# Estimates from a network trained on simulations (not calculations)

compound	space group	functional	V_d
Si13H10CdFNO5	#2	ML-r2SCAN+rVV10 shifted to the HSE06 gap	12